Surrogate-model predictions

When hexagonal V2AlC(0001) with a hexagonal Hf2S(10-12) overlayer is calculated with ML-r²SCAN+rVV10, the work of separation W_sep is 3.7 J/m^2.